Estimated by a model fitted to DFT

| compound | symmetry | case | theory | remark | result |
|---|---|---|---|---|---|
| cubic BAs | F-43m | interstitial Pt (Pt$_\text{i}$) diffusion, zinc-blende, q = +1 | estimated HSE06 | - | migration barrier 1.18 eV |
| hexagonal SiC | P6$_3$mc | interstitial He (He$_\text{i}$) diffusion, 4H, q = +2 | ML-estimated r2SCAN | - | migration barrier 2.08 eV |
| monoclinic Ga$_2$O$_3$ | - | Cu-Sn pair (Cu$_\text{Ga}$–Sn$_\text{Ga}$) | ML-predicted HSE06 | shallow levels aren't counted | trap level E$_t$ − E$_v$ (+/0) 1.37 eV |
| diamond cubic Si | Fd-3m | O on Si's site next to O on Si's site | estimated HSE06 | shallow levels aren't counted | trap level E$_t$ − E$_v$ (2+/0) 0.6 eV |
| CuAu-I ordered In$_{0.5}$Ga$_{0.5}$As | P-4m2 | Mg-Mg pair (Mg$_\text{In}$–Mg$_\text{In}$), alloy with ordered site occupancy | ML-estimated HSE06 | - | binding energy of the complex for neutral pair from neutral constituents (energy cost of separating the pair) -0.17 eV |
| α-Al$_2$O$_3$ | R-3c | C-Sr pair (C$_\text{O}$–Sr$_\text{Al}$) | ML-estimated HSE06 | - | binding energy of the complex for (C$_\text{O}$-Sr$_\text{Al}$)$^{-}$ formed from C$_\text{O}^{0}$ + Sr$_\text{Al}^{-}$ (energy cost of separating the pair) 0.6 eV |
| monoclinic ordered Hf$_{0.5}$Zr$_{0.5}$O$_2$ | Pc | Be-Mg pair (Be$_\text{Zr}$–Mg$_\text{Hf}$), alloy with ordered site occupancy | ML-HSE06 | - | binding energy of the complex for (Be$_\text{Zr}$-Mg$_\text{Hf}$)$^{2-}$ formed from Be$_\text{Zr}^{0}$ + Mg$_\text{Hf}^{2-}$ (energy cost of separating the pair) 0.93 eV |
| low quartz (SiO$_2$) | - | Re-Y pair (Re$_\text{Si}$–Y$_\text{Si}$) | surrogate HSE06 | shallow levels aren't counted | trap level E$_t$ − E$_v$ (2+/+) 1.7 eV |
| hexagonal GaN | P6$_3$mc | N-vacancy-assisted migration of N-site Te, wurtzite, q = +2 | ML-predicted HSE06 | - | migration barrier 4.46 eV |
| hexagonal La2O3 | P-3m1 | Ca on La's site next to Hf on La's site | ML-predicted HSE06 | - | binding energy of the complex for neutral pair from neutral constituents (energy cost of separating the pair) 4.6 eV |
| bixbyite In$_2$O$_3$ | - | K-Ti pair (K$_\text{In}$–Ti$_\text{In}$) | surrogate HSE06 | - | binding energy of the complex for neutral pair from neutral constituents (energy cost of separating the pair) 2.58 eV |
| tetragonal rutile SnO$_2$ | - | Ga-Mn pair (Ga$_\text{Sn}$–Mn$_\text{Sn}$) | ML-estimated HSE06 | shallow levels aren't counted | trap level E$_t$ − E$_v$ (2+/+) 0.35 eV |